Estimates, from a fitted model

Columns: ML-estimated static dielectric constant ε(0); ML-estimated bulk modulus K [gigapascals]
O6PSmTi: 18.5 124
Y2Cr3O12: 8.1 44.1
Sc0.02Lu0.98F3: 10.0 98
Ba2.85Pb0.15Yb4O9: 23.0 110
Sr2MgCl6: 8.1 33.9
C3N: 4.23 40.2
Sr3PrNb3O12: 38.7 121
Sr2CuGe2O7: 8.8 87
HoSbTeSe2: 50 40.9
Au2BaMo2O8: 10.6 51
NaSmTi2O6: 109 164
Mg0.81Fe0.19O: 11.0 162
Pb3TeO6: 43.2 78
Ho6WSe3O9: 18.4 122
Ba4Y2Tm2Sb2O15: 18.2 143
YNbZrO6: 24.1 156